Task: estimate the ML-r²SCAN with HSE06's shift result for a-Te<sub>0.61</sub>As<sub>0.15</sub>Si<sub>0.13</sub>S<sub>0.11</sub> (remark: a learned potential made the glass; this method failed a lab check).
Answer: estimated Tauc gap 0.79 eV

Task: estimate the ML-HSE06 result for a (100) slab of triclinic C<sub>21</sub>H<sub>13</sub>CoIO<sub>4</sub> (No. 2) (from the bulk band edges).
Answer: ionization energy 5.59 eV

Task: estimate the ML-r²SCAN+rVV10 result for trigonal LiTlRuCl<sub>6</sub> (No. 149).
Answer: bulk modulus 22.1 GPa

Task: estimate the ML-r²SCAN+rVV10 result for orthorhombic CuUO<sub>3</sub>Cl (No. 74).
Answer: mean electron effective mass 13.8 m_e

Q: What does ML-r²SCAN+rVV10 give for the monoclinic Cu<sub>2</sub>SnS<sub>3</sub>(010)/rhombohedral Ba<sub>3</sub>Nb<sub>2</sub>O<sub>8</sub>(01-12) interface (remark: this method failed a lab check)?
A: The work of separation is 0.99 J/m².

Q: What does ML-r²SCAN+rVV10 with HSE06 band edges give for monolayer WSSe (S side down) on Zn(0001) (remark: this method failed a lab check)?
A: The electron barrier is 0.37 eV.

Task: estimate the ML-r²SCAN with HSE06's shift result for a-Al<sub>0.62</sub>B<sub>0.28</sub>Na<sub>0.1</sub>O<sub>1.4</sub> (remark: a learned potential made the glass; this method failed a lab check).
Answer: estimated Tauc gap 6.06 eV

Task: estimate the ML-r²SCAN+rVV10 with HSE06 band edges result for the cubic ZnSe(100)/tetragonal ZnSnSb<sub>2</sub>(100) interface.
Answer: valence offset (film less substrate) -1.26 eV

Task: estimate the ML-r²SCAN result for ZrNi on amorphous SiO2 (remark: a learned potential made the glass; this method failed a lab check).
Answer: effective work function 3.69 eV

Q: What does ML-r²SCAN+rVV10 with HSE06 band edges give for Ni(001) on YPO4(100) (zircon structure)?
A: The electron barrier is 3.66 eV.

Task: estimate the ML-r²SCAN+rVV10 result for a film of Al(111) on CaZrO<sub>3</sub>(001) (remark: this method failed a lab check).
Answer: work of separation 1.26 J/m²

Task: estimate the ML-HSE06 result for Rb3Sn64H5Pd2 (P21/c).
Answer: estimated band gap 0.22 eV